compound	symmetry	theory	refractive index at long wavelengths
Mn3TiO8	R-3m, No. 166	ML-r2SCAN+U shifted to the HSE06 gap	2.41
Au3B5O12	Pnma, No. 62	ML-r2SCAN shifted to the HSE06 gap+SOC	2.01
NaSeF5	Pbca, No. 61	ML-r2SCAN shifted to the HSE06 gap	1.501
Zn2PdNpO6	Imm2, No. 44	ML-r2SCAN shifted to the HSE06 gap	2.37